Learned estimates of DFT results for real and hypothetical materials (not calculations).

amorphous Hf82Te18 oxide by ML-r2SCAN with HSE06's shift (remark: a learned potential made the glass; this method failed a lab check) → estimated Tauc gap 4.31 eV
glassy Al0.44Ti0.38Li0.18O1.51 by ML-r2SCAN with HSE06's shift (remark: a learned potential made the glass; this method failed a lab check) → estimated Tauc gap 4.37 eV
amorphous La58Hf18Al18Si6 oxynitride with 45% N by ML-r2SCAN with HSE06's shift (remark: a learned potential made the glass; this method failed a lab check) → estimated Tauc gap 3.27 eV
amorphous Ge39B20Te28S13 by ML-r2SCAN with HSE06's shift (remark: a learned potential made the glass; this method failed a lab check) → estimated Tauc gap 0.74 eV
glassy Nb0.52Ti0.33Si0.15O2.26 by ML-r2SCAN with HSE06's shift (remark: a learned potential made the glass; this method failed a lab check) → estimated Tauc gap 4.19 eV
glassy Al18In15Te67 by ML-r2SCAN with HSE06's shift (remark: a learned potential made the glass; this method failed a lab check) → estimated Tauc gap 0.99 eV
glassy Si0.85Zr0.15O2 by ML-r2SCAN with HSE06's shift (remark: a learned potential made the glass; this method failed a lab check) → estimated Tauc gap 6.13 eV
glassy Hf0.53Si0.47OxNy (N/(N+O) = 0.06) by ML-r2SCAN with HSE06's shift (remark: a learned potential made the glass; this method failed a lab check) → estimated Tauc gap 5.21 eV
glassy Ga15La29Te56 by ML-r2SCAN with HSE06's shift (remark: a learned potential made the glass; this method failed a lab check) → estimated Tauc gap 1.61 eV
glassy Ta0.63Ti0.22Sc0.15O2.24 by ML-r2SCAN with HSE06's shift (remark: a learned potential made the glass; this method failed a lab check) → estimated Tauc gap 4.42 eV
amorphous Al81Sc19 oxide by ML-r2SCAN with HSE06's shift (remark: a learned potential made the glass; this method failed a lab check) → estimated Tauc gap 5.95 eV
glassy As9Sn45Te46 by ML-r2SCAN with HSE06's shift (remark: a learned potential made the glass; this method failed a lab check) → estimated Tauc gap 0.36 eV